The numbers that follow are not calculations or measurements: all are machine-learned estimates of what the specified method would give. Some random noise has been added.

The neutral-pair binding energy that ML-predicted HSE06 assigns to substitutional Br on the O site adjacent to Ge at a site normally held by Hf in Hf0.5Zr0.5O2 in hafnia's polar orthorhombic form, with Hf and Zr in alternate (001) planes is 1.65 eV.
Property: dopant segregation energy (best interface site relative to the semiconductor interior, negative if the interface is preferred); system: the Se_Si substitutional defect at the Si(001) face beneath a layer of Y3Au2 (remark: an idealized interface); ML-predicted r2SCAN value: about -3.5 eV.
The entry for substitutional Zn on the Si site sitting between the LaSn3 (relaxed from COD 5910073) film and the Si(110) surface (remark: an idealized interface) records the ML-predicted r2SCAN interfacial segregation energy (energy at the preferred interface site, taking the semiconductor interior as zero) as -2.6 eV.
According to ML-predicted r2SCAN+rVV10, the work of separation after relaxation for a film of Sn(100) on Pd2Si(10-11) (Fe2P structure) with Cl at a dose of 6.3e14 cm^-2 at the interface (remark: this method has passed no lab check, and failed one on pairs that react) equals 0.7 J/m².
Density functional theory with ML-predicted HSE06 puts the binding energy (energy released when two neutral defects form a neutral pair) for a complex of Sb occupying one Hf site and interstitial Mn at nearest-neighbour separation in Hf0.5Zr0.5O2 in hafnia's polar orthorhombic form, with Hf and Zr in alternate (001) planes at 1.5 eV.
